Neural-network predictions for known or invented materials (not first-principles results).

Calculations on a Sc2Fe12P7(10-10) slab in P-6 with ML-RPBE yield a ΔE_S (RPBE) of -2.43 eV. Calculations on a CaPd4P3(102) slab in Pnma with ML-RPBE yield a ΔE_C (RPBE) of 3.14 eV. With ML-DFT-r2SCAN, we obtain for a MgRh5(10-10) slab in P6/mmm an energy of oxygen adsorption with the regularized-restored SCAN (r²SCAN) functional of -0.44 eV. Calculations on a Co2SiGe2(01-12) slab in P-3m1 with ML-BEEF-vdW, on RPBE's structures yield a BEEF-vdW-computed energy of adsorption for OOH of 3.06 eV. Calculations on the (112) surface of DyCu2Zn2 in P4/nmm with ML-RPBE yield a ΔE_H (RPBE) of -0.39 eV. Calculations on a NiZr2O5(100) slab in Cmcm with an ML model of the study of adsorption in HSE06+D4 (starting from r2SCAN's structures) yield a ΔE_ads of H (HSE06-D4) of 0.30 eV. Calculations on the (110) surface of V3FeRh2 in Cmmm with ML-DFT-r2SCAN yield an energy of fluorine adsorption with the regularized-restored SCAN (r²SCAN) functional of -2.01 eV. Calculations on a Ni6CrO8(110) slab in Fm-3m with ML-RPBE yield a ΔE_H (RPBE) of -1.04 eV. With an ML model of the study of adsorption in HSE06 (starting from r2SCAN's structures), we obtain for a Ta5Te4(110) slab in I4/m a HSE06 ΔE_ads(H) of -0.05 eV. With ML-RPBE, we obtain for a ScNi3Si2(11-3) slab in C2/m a ΔE_OH* (RPBE) of -0.96 eV. With ML-DFT-r2SCAN, we obtain for a NbZrC(100) slab in C2/m an energy of hydrogen adsorption with the regularized-restored SCAN (r²SCAN) functional of -1.48 eV. Calculations on the (0001) surface of Ti5H2C3 in R-3m with ML-RPBE yield a ΔE_S (RPBE) of -3.31 eV. With ML-RPBE, we obtain for a BaNiGe3(111) slab in Cmcm a ΔE_S (RPBE) of -1.16 eV. With ML-RPBE, we obtain for a NaCa2N(10-12) slab in P-3m1 a ΔE_H (RPBE) of -0.57 eV. With an ML model of the study of adsorption in HSE06+D4 (starting from r2SCAN's structures), we obtain for an α″-Fe8N(100) slab a ΔE_ads of O (HSE06-D4) of -1.05 eV. Calculations on a Hf3V2Ga3(0001) slab in P63/mcm with an ML model of the study of adsorption in HSE06 (starting from r2SCAN's structures) yield an E_ads of OH (HSE06) of -2.51 eV.